These calculated values have been blurred a little, so none is exact

At the approximate HSE06 level, a Ga–B defect pair (GaSi–BC) in 4H-silicon carbide shows a (−/2−) level relative to the valence band maximum of 1.46 eV.
At the approximate HSE06 level, a vacancy–Hf defect pair (VAl–HfAl) in alpha-alumina (No. 167) (remark: v_Al can rearrange into a lower defect) shows a pair binding energy (positive if bound) for Hf_Al (q = +1) + V_Al (q = -2) → (Hf_Al-V_Al) (q = -1) of 1.66 eV.
According to approximate HSE06, Sc on Hf's site next to W on Hf's site in monoclinic HfO2 (P21/c) (remark: some electrons of W_Hf(-3) may be the host's own) has a pair binding energy (positive if bound) for Fermi energy at the conduction band edge of -0.06 eV.
At the approximate HSE06 level, a H–vacancy defect pair (H_i–V_Sn) in rutile tin dioxide (No. 136) (remark: v_Sn–H_i can rearrange into a lower defect; v_Sn(-4) may not be converged; v_Sn can rearrange into a lower defect) shows a pair binding energy (positive if bound) for V_Sn (q = -4) + H_i (q = +1) → (V_Sn-H_i) (q = -3) of 3.37 eV.
At the approximate HSE06 level, a Sn–Li defect pair (SnGa–LiGa) in wurtzite gallium nitride shows a pair binding energy (positive if bound) for Li_Ga (q = -2) + Sn_Ga (q = +1) → (Li_Ga-Sn_Ga) (q = -1) of 0.73 eV.
At the approximate HSE06 level, a Ti–S defect pair (TiAl–SN) in wurtzite aluminum nitride (No. 186) shows a pair binding energy (positive if bound) for S_N (q = +1) + Ti_Al (q = +1) → (S_N-Ti_Al) (q = +2) of -0.51 eV.
According to approximate HSE06, a S–Bi defect pair (SSi–BiSi) in silicon-I has a pair binding energy (positive if bound) for Fermi energy at the conduction band edge of 1.68 eV.